Machine-learning estimates for known or invented materials (not calculations).

With ML-HSE06, we obtain for Nb4In2Sn3Au20 (space group Immm) an estimated band-gap energy of 0.00 eV.
With ML-r2SCAN+rVV10 with HSE06 band edges, we obtain for 1L MoS2 on a Zn (0001) electrode (remark: this method failed a lab check) an n-type barrier height of 0.37 eV.
With ML-r2SCAN+rVV10, we obtain for a film of KMgF3 (100) [Pm-3m] on CdS (100) [F-43m] (remark: this method failed a lab check) a W_sep of 0.61 J/m².
Calculations on Ta15Nb4V6W5C5 (space group P-6m2) with ML-r2SCAN yield an estimated band-gap energy of 0.00 eV.
Calculations on Nb3GaC2 (space group P63/mmc, no. 194) with ML-r2SCAN, quasi-harmonic to first order yield a mean linear thermal expansion coefficient at 300 K from r2SCAN of 6.5 ×10⁻⁶ K⁻¹.
With ML-r2SCAN with HSE06 band edges, we obtain for As on Se's site in MgSe2 (space group Pa-3) (in the growth that favours it most) (remark: further charges may be stable) a defect formation enthalpy with the Fermi energy at midgap of 1.57 eV.
Calculations on amorphous Si59Fe41 oxynitride with 39% N with ML-r2SCAN+rVV10 (remark: a learned potential made the glass) yield an elastic modulus of 122 GPa.
Calculations on melt-quenched amorphous B–Si–Y–O–N (20.2 at.% B, 13.3 at.% Si, 9.5 at.% Y, 28.5 at.% O and 28.5 at.% N) with ML-r2SCAN (remark: a learned potential made the glass) yield a zero-frequency dielectric constant of 9.1.
With ML-r2SCAN+rVV10 with HSE06 band edges, we obtain for AlB2 (10-12) [P6/mmm] on top of NaI (100) [Fm-3m], fit 2 (remark: this method failed a lab check) an n-type barrier height of 2.42 eV.
With ML-r2SCAN+rVV10, we obtain for Ca3SbTe2 (space group Immm, no. 71) a shear modulus of 20.5 GPa.
Calculations on cadmium vacancy migration in Cd4Te2SeS (space group I-4, no. 82) (ion charge: 1, path: the easiest) with ML-HSE06 on a learned potential's paths yield a diffusion energy barrier of 0.81 eV.
With ML-r2SCAN, we obtain for CeAlTeH3Br (space group Cc) a formation energy from the elements of -0.86 eV/atom.